Q: What does ML-DFT (r2SCAN) give for TbNi4B [Cmmm]?
A: The single-crystal elastic constant C66 is 78.7 GPa.

Task: estimate the ML-DFT (r2SCAN) result for Ca3Mn6Cu2Pd4 [P4/mmm].
Answer: single-crystal elastic constant C66 38.1 GPa

Q: What does ML-DFT (r2SCAN) give for Zn4Au3Al [Pmm2]?
A: The single-crystal elastic constant C66 is 37.2 GPa.

Task: estimate the ML-r²SCAN+rVV10 result for Si4CS2 [Cmcm].
Answer: single-crystal elastic constant C66 64.0 GPa

Q: What does ML-r²SCAN+rVV10 give for MnIn2Se2S2 [C2]?
A: The single-crystal elastic constant C66 is 23.4 GPa.

Task: estimate the ML-r²SCAN+rVV10 result for Ba14Cu7SCl9O15 [Cc].
Answer: single-crystal elastic constant C66 26.9 GPa

Task: estimate the ML-DFT (r2SCAN) result for SrHo15Mg12Tl9 [Cm].
Answer: single-crystal elastic constant C66 34.4 GPa

Q: What does ML-DFT (r2SCAN) give for La8Zn2Pt3 [C2/m]?
A: The single-crystal elastic constant C66 is 15.8 GPa.

Q: What does ML-r²SCAN+U give for NiVO(AsO4) [C2/c]?
A: The single-crystal elastic constant C66 is 62.1 GPa.

Task: estimate the ML-DFT (r2SCAN) result for Zn2HgGeTe2S2 [C2].
Answer: single-crystal elastic constant C66 23.9 GPa

Task: estimate the ML-DFT (r2SCAN) result for ThMn4Al8 [I4/mmm].
Answer: single-crystal elastic constant C66 67.4 GPa

Task: estimate the ML-DFT (r2SCAN) result for Y3Ru [Immm].
Answer: single-crystal elastic constant C66 33.0 GPa

Task: estimate the ML-r²SCAN+U result for cobaltomenite (CoSeO3·2H2O).
Answer: single-crystal elastic constant C66 23.1 GPa

Task: estimate the ML-DFT (r2SCAN) result for Ca5ScAg4 [P4/mmm].
Answer: single-crystal elastic constant C66 20.8 GPa

Task: estimate the ML-DFT (r2SCAN) result for Zr4MnRh3 [P4/mmm].
Answer: single-crystal elastic constant C66 44.3 GPa

Task: estimate the ML-r²SCAN+rVV10 result for C4H10ClBrO3 [P2_1].
Answer: single-crystal elastic constant C66 6.5 GPa